Surrogate-model predictions

- GaP(110) [F-43m] grown on SrH2(100) [Pnma]: surrogate r²SCAN+rVV10 work of separation W_sep 1.2 J/m^2
- YGe(001) [Cmcm] grown on B6As(01-12) [R-3m]: surrogate r²SCAN+rVV10 (remark: this method failed a lab check: work of separation) work of separation W_sep 2.3 J/m^2
- Fe(110) on top of BaO(110): surrogate r²SCAN+rVV10 (remark: this method failed a lab check: a work of adhesion's change between two substrates) work of separation W_sep 1.3 J/m^2
- I4/mcm Zr2Si(001) on P-421m BaS3(001): surrogate r²SCAN+rVV10 (remark: this method failed a lab check: work of separation) work of separation W_sep 4 J/m^2
- Fm-3m Cu(111) on I4/mmm NbGa3(001): surrogate r²SCAN+rVV10 work of separation W_sep 3 J/m^2
- LiZnN(110) [F-43m] grown on Sr3SiO(100) [Pnma]: surrogate r²SCAN+rVV10 work of separation W_sep 1.3 J/m^2
- Mo(110) [Im-3m] grown on Nb3Ge(100) [Pm-3n]: surrogate r²SCAN+rVV10 work of separation W_sep 4.4 J/m^2
- FeNi(101) [P4/mmm] grown on CuGaS2(101) [I-42d]: surrogate r²SCAN+rVV10 (remark: this method failed a lab check: work of separation) work of separation W_sep 1.9 J/m^2